Machine-learning estimates, not calculations

Task: estimate the ML-estimated r2SCAN+rVV10 result for P63/mmc Nb4AlC3(0001) on Pm-3m LaCd(100).
Answer: work of interfacial separation 2.64 J/m^2

Task: estimate the ML-estimated r2SCAN+rVV10 result for a hexagonal Pd<sub>2</sub>Ge(10-10)/cubic Pd(111) junction.
Answer: work of interfacial separation 3.34 J/m^2

Q: What does ML-estimated r2SCAN+rVV10 give for Pnma BaSi2O5(100) on P-3m1 Pr2O2S(0001)?
A: The work of interfacial separation is 0.46 J/m^2.

Q: What does ML-estimated r2SCAN+rVV10 give for P-6m2 MoP(10-11) on F-43m CdS(110) (remark: this method failed a lab check: work of separation)?
A: The work of interfacial separation is 1.7 J/m^2.

Task: estimate the ML-estimated r2SCAN+rVV10 result for Pnma MoO3(100) on F-43m AgI(110).
Answer: work of interfacial separation 0.18 J/m^2

Q: What does ML-estimated r2SCAN+rVV10 give for a tetragonal TiAl<sub>3</sub>(112)/cubic CuBr(110) junction (remark: this method failed a lab check: work of separation)?
A: The work of interfacial separation is 1.25 J/m^2.

Q: What does ML-estimated r2SCAN+rVV10 give for Fm-3m KCl(100) on Pnma Ca2Sn(100)?
A: The work of interfacial separation is 0.38 J/m^2.

Q: What does ML-estimated r2SCAN+rVV10 give for a tetragonal Cu<sub>2</sub>ZnSiTe<sub>4</sub>(110)/cubic PbSe(110) junction?
A: The work of interfacial separation is 0.62 J/m^2.

Task: estimate the ML-estimated r2SCAN+rVV10 result for a rhombohedral GeTe(11-20)/tetragonal AgGaTe<sub>2</sub>(110) junction.
Answer: work of interfacial separation 0.67 J/m^2

Q: What does ML-estimated r2SCAN+rVV10 give for a rhombohedral B(10-11)/cubic NbFeSb(110) junction?
A: The work of interfacial separation is 3.2 J/m^2.

Q: What does ML-estimated r2SCAN+rVV10 give for Pnnm FeSe2(010) on Pm-3m KMgH3(110)?
A: The work of interfacial separation is 0.92 J/m^2.

Q: What does ML-estimated r2SCAN+rVV10 give for Pnma Ca2Ge(001) on I41/a CaWO4(001)?
A: The work of interfacial separation is 0.94 J/m^2.

Q: What does ML-estimated r2SCAN+rVV10 give for a hexagonal C(0001)/tetragonal NbAs(001) junction?
A: The work of interfacial separation is 1.41 J/m^2.

Q: What does ML-estimated r2SCAN+rVV10 give for a monoclinic Cu<sub>6</sub>Sn<sub>5</sub>(001)/cubic Pb(100) junction?
A: The work of interfacial separation is 1.34 J/m^2.

Q: What does ML-estimated r2SCAN+rVV10 give for a trigonal Sc<sub>2</sub>C(0001)/rhombohedral CdCl<sub>2</sub>(0001) junction (remark: this method failed a lab check: work of separation)?
A: The work of interfacial separation is 2.42 J/m^2.

Task: estimate the ML-estimated r2SCAN+rVV10 result for a monoclinic TaSe<sub>3</sub>(10-1)/cubic ThO<sub>2</sub>(111) junction (remark: this method failed a lab check: work of separation).
Answer: work of interfacial separation 0.4 J/m^2